Output of a DFT surrogate for real and hypothetical materials (not simulated directly):

We ran ML-r2SCAN+rVV10 on CsNb3Ni3Sb2F31 [P21/c] and found that its predicted energy gap is 1.10 eV.
We ran ML-r²SCAN on the NaTh2AgAs2O2(110) surface [P-4m2] and found that its surface energy σ is 0.96 J m⁻².